Estimates from a network trained on simulations (not calculations)

compound	symmetry	system	method	remark	result
Tl₂TeO₃	Pnma, orthorhombic	-	ML-r²SCAN+rVV10	-	hole mass 1.94 m_e
Dy₃Cu₂P₆Au₂(101̄2) surface	P3̄1m, trigonal	-	ML-DFT-r2SCAN	-	work function 4.53 eV
HfTi₆Bi(010) surface	Amm2, orthorhombic	-	an ML model of the study of adsorption in HSE06+D4 (starting from r²SCAN's structures)	-	adsorption energy of H2O by HSE06+D4 -1.23 eV
CuSe₂O₅	C2/c, monoclinic	N_{O} center	ML-r²SCAN+rVV10 with HSE06 band edges	further charges may be stable	transition level above valence band (0/-1) 1.78 eV